{"compound": "CsTl2Ga2F9", "space_group": "Cmm2, #35", "method": "ML-r²SCAN", "effective hole mass along the crystallographic c axis [mₑ]": 8.3}
{"compound": "Sr7H12Br2", "space_group": "P-6, #174", "method": "ML-r²SCAN", "effective hole mass along the crystallographic c axis [mₑ]": 2.28}
{"compound": "Hf2Au2GaBi", "space_group": "I-42d, #122", "method": "ML-r²SCAN", "effective hole mass along the crystallographic c axis [mₑ]": 0.95}
{"compound": "hafnium tungstate", "space_group": "Pmn21, #31", "method": "ML-r²SCAN", "effective hole mass along the crystallographic c axis [mₑ]": 4.2}